## NbMoSe2S2 [P-6m2]
ML-r2SCAN+rVV10 results
predicted electronic band gap: 0.00 eV

## cubic RbLiLa<sub>5</sub>AsO<sub>10</sub> [#206]
ML-r2SCAN results
predicted electronic band gap: 2.87 eV